Neural-network predictions for known or invented materials

- WCoLiGe (space group F-43m): ML-r²SCAN Pugh's ductility index (B/G) 2.05